Estimates, from a fitted model

# ML-estimated Young's modulus [GPa]; ML-estimated Debye temperature [K]
Fe2.8Ge1.2N0.95 | 190 400
NiFe2NaO12 | 35 290
LiTaS | 120 310
HfTa4N5 | 480 490
La6.72Ce0.28Ir3 | 48 160
VBi2SbO8 (No. 136) | 120 330
OsO3 | 270 380
Sc6V4O7Ta3 | 220 450